A fitted model's guesses for materials that may not exist (not calculations)

- EuSc(BO3)2 [No. 148], 300 K: ML-r2SCAN isochoric heat capacity 2.4 MJ/(m³ K)
- MnScCrO4 [Imma], at 300 K: ML-r2SCAN+U isochoric heat capacity 2.7 MJ/(m³ K)
- Sr3SeO6 [No. 148], 300 K: ML-r2SCAN isochoric heat capacity 2.2 MJ/(m³ K)
- lanthanum vanadate [No. 125], 300 K: ML-r2SCAN isochoric heat capacity 2.4 MJ/(m³ K)
- Ag2ZnGeSe2S2 [No. 42], 300 K: ML-r2SCAN isochoric heat capacity 1.7 MJ/(m³ K)
- Rb2NaRuO4 [P21/m], at 300 K: ML-r2SCAN+U isochoric heat capacity 2.1 MJ/(m³ K)
- Na2Am6TiSb4Pb3O28 [Pmn21], at 300 K: ML-r2SCAN isochoric heat capacity 2.5 MJ/(m³ K)
- RaGaGeAu3O9 [No. 2], 300 K: ML-r2SCAN isochoric heat capacity 2.2 MJ/(m³ K)
- CsPTe2TaH [No. 148], 300 K: ML-r2SCAN isochoric heat capacity 1.2 MJ/(m³ K)
- Ti2NbWO6 [P21/c], at 300 K: ML-r2SCAN+U isochoric heat capacity 2.8 MJ/(m³ K)
- ordered Sr0.5Ca0.5CO3 [No. 11], 300 K: ML-r2SCAN isochoric heat capacity 2.2 MJ/(m³ K)
- Y6MgSn2S14 [No. 17], 300 K: ML-r2SCAN isochoric heat capacity 1.7 MJ/(m³ K)
- CdTa2O7F [Cmmm], at 300 K: ML-r2SCAN isochoric heat capacity 2.6 MJ/(m³ K)
- TlAlSiO4 [P63], at 300 K: ML-r2SCAN isochoric heat capacity 1.8 MJ/(m³ K)
- ScAs3O9 [No. 9], 300 K: ML-r2SCAN isochoric heat capacity 2.0 MJ/(m³ K)
- ordered Zn0.25Cd0.75TeO4 [No. 31], 300 K: ML-r2SCAN isochoric heat capacity 2.5 MJ/(m³ K)
- lithium closo-decaborate [No. 181], 300 K: ML-r2SCAN isochoric heat capacity 1.8 MJ/(m³ K)
- strontium indate [No. 182], 300 K: ML-r2SCAN isochoric heat capacity 2.1 MJ/(m³ K)
- Pb15MoO17 [No. 25], 300 K: ML-r2SCAN+rVV10 isochoric heat capacity 1.9 MJ/(m³ K)
- Hf2Ac2O7 [No. 227], 300 K: ML-r2SCAN isochoric heat capacity 2.3 MJ/(m³ K)
- NdInOSe2 [No. 12], 300 K: ML-r2SCAN isochoric heat capacity 1.7 MJ/(m³ K)
- ThGeC7Se2 [No. 186], 300 K: ML-r2SCAN isochoric heat capacity 1.5 MJ/(m³ K)
- Tb3Au3As4 [No. 220], 300 K: ML-r2SCAN isochoric heat capacity 1.9 MJ/(m³ K)
- CsZnF3 [P63/mmc], at 300 K: ML-r2SCAN+U isochoric heat capacity 2.3 MJ/(m³ K)